Calculated results with some random noise added

approximate HSE06 gives F at the O position adjacent to a Hf-site vacancy in monoclinic HfO$_{2}$ (remark: the host may rearrange around F_O–v_Hf(0); the host may rearrange around v_Hf(-1)) a binding energy (positive if they attract) (F_O(+1) + v_Hf(-1) → F_O–v_Hf(0)) of 0.97 eV.
approximate HSE06 gives As at the Si position adjacent to F at the O position in α-quartz SiO$_{2}$ [P3$_{2}$21] (remark: the host may rearrange around F_O(0)) a binding energy (positive if they attract) (between neutral defects) of 5.54 eV.
approximate HSE06 gives Y at the Al position adjacent to a H interstitial defect in sapphire (Al$_{2}$O$_{3}$) a binding energy (positive if they attract) (Y_Al(0) + H_i(+1) → Y_Al–H_i(+1)) of -0.16 eV.
approximate HSE06 gives a substitutional B dopant adjacent to a F interstitial defect in diamond cubic Si a binding energy (positive if they attract) (between neutral defects) of 2.15 eV.
approximate HSE06 gives Ca at the Al position adjacent to a N-site vacancy in wurtzite AlN [P6$_{3}$mc] a binding energy (positive if they attract) (Ca_Al(0) + v_N(+1) → Ca_Al–v_N(+1)) of 1.89 eV.
approximate HSE06 gives Li at the Ga position adjacent to N at the O position in monoclinic Ga$_{2}$O$_{3}$ (remark: Li_Ga–N_O(+5) has rearranged away from the named sites; the host may rearrange around Li_Ga–N_O(+5); Li_Ga–N_O(+5) may not be converged) a binding energy (positive if they attract) (Li_Ga(+1) + N_O(+4) → Li_Ga–N_O(+5)) of 3.98 eV.
approximate HSE06 gives As on N's site next to Mg on Ga's site in wurtzite GaN [P63mc] (remark: As_N–Mg_Ga(+3) has rearranged away from the named sites; As_N–Mg_Ga can rearrange into a lower defect) a binding energy (positive if they attract) (Fermi level at the valence band's top) of 1.9 eV.
approximate HSE06 gives Li at the Zn position adjacent to Li at the Zn position in B4 ZnO (remark: a level of Li_Zn(0) may be missing; Li_Zn probably holds its hole too weakly here) a binding energy (positive if they attract) (Li_Zn(-1) + Li_Zn(0) → Li_Zn–Li_Zn(-1)) of -0.2 eV.
approximate r2SCAN gives Ga migration by the vacancy mechanism in SiC [F-43m] (3C, on Si's site, paired with a vacancy of Si, charge -2, unpaired electrons: 3) (remark: The lowest form has the vacancy as far from the guest as the definition allows, so they may repel, and be kept together only by the definition; If the spin changes on the way, to 1 unpaired electrons, the barrier in r2SCAN could be as low as 3.69 eV; If the spin changes on the way, to 1 unpaired electrons, the barrier in HSE06 could be as low as 3.60 eV) a migration barrier (in all three dimensions) of 3.95 eV.
approximate HSE06 gives Si at the Hf position adjacent to Sr at the Hf position in HfZrO$_{4}$ [Pc] (chemically ordered alloy) (remark: the host may rearrange around Si_Hf–Sr_Hf(0)) a transition level above valence band (0/-2) of 1.39 eV.